Formula	Symmetry	Case	Theory	Remark	Result
La₁₀I₁₉	P4₂/n, No. 86	(001)-oriented surface	an ML model of the study of adsorption in HSE06 (starting from r2SCAN+rVV10's structures)	-	energy of adsorption of CO from the Heyd–Scuseria–Ernzerhof (HSE06) functional -0.70 eV
Zr5CuAl3	P63/mcm	(11-20) surface	ML-r²SCAN	-	surface formation energy 1.86 J m-2
Mg₂NiSi	P6₃/mmc, No. 194	(112̄8)-oriented surface	ML-GGA-PBEsol	-	vacuum work function 3.79 eV
GeCuP	P2₁/c, No. 14	-	ML-r²SCAN	without LO-TO splitting	ω_max(Γ) 399 1/cm
Hf₂N₂Te	I4/mmm, No. 139	-	ML-r²SCAN	-	direction-averaged phonon thermal conductivity of the isotopically pure crystal at 300 K from the Boltzmann transport equation with r2SCAN 12.5 W m⁻¹ K⁻¹
Gd₃Te₄	I4/mmm, No. 139	-	ML-r2SCAN+rVV10	-	ΔEf -1.63 eV atom⁻¹
monoclinic Ca₅MgTe₆	C2/m, monoclinic	samarium atom occupying a magnesium lattice site	ML-r2SCAN+rVV10 with HSE06 band edges	further charges may be stable; 4f levels left out	ε(+1/0) − Ev 2.15 eV
GdScB₄	P6/mmm, No. 191	-	ML-r²SCAN	-	incompressibility 173 GPa
bismuth(0001) deposited on CoO-ended PtCoO₂(011̄1) (delafossite type)	-	-	ML-r2SCAN+rVV10	this method failed a lab check	work of separation W_sep 1.20 J m-2
LaGa₄Al	Cmcm, No. 63	(023)-oriented surface	ML-r²SCAN	-	vacuum work function 3.91 eV
HfFeNi	Cmcm, No. 63	(130)-oriented surface	ML-r²SCAN	-	surface formation energy 2.36 J m-2
amorphous Al–Hf–O–N (40.2 at.% Al, 3.5 at.% Hf, 34.3 at.% O and 22 at.% N)	-	-	ML-r²SCAN	a learned potential made the glass	total dielectric constant (electronic + ionic) 10.3
amorphous Sc–La–Ti–O (24.6 at.% Sc, 13.1 at.% La, 2 at.% Ti and 60.4 at.% O)	-	-	an ML model of a learned potential	-	mass per unit volume 4.74 g/cm³
InₓGa₁₋ₓP (x = 0.75)/CdS₁₋ₓSeₓ (x = 0.375), coherently strained to (001)-oriented AlAs	-	-	ML-HSE06+SOC	this method failed a lab check	CBO (CdS₀.₆₂₅Se₀.₃₇₅ − In₀.₇₅Ga₀.₂₅P) -0.51 eV
PdGeS3	C2/m	N on S's site, in the growth that favours it most	ML-r2SCAN+rVV10 with HSE06 band edges	further charges may be stable	ΔHf (EF = E_VBM + Eg/2) 3.01 eV
amorphous NiWZr (atomic ratio Ni:W:Zr = 62:29:9)	-	-	ML-r²SCAN	a learned potential made the glass; the modulus is about 15% above a fully relaxed glass's	E 155 GPa